Estimated by a model fitted to DFT

Formula, Case, Method, Remark, Ε(-1/-2) referenced to the valence band edge [eV]
m-HfO2, niobium replacing a hafnium atom beside hafnium replacing an oxygen atom, ML-predicted HSE06, shallow levels aren't counted, 5.15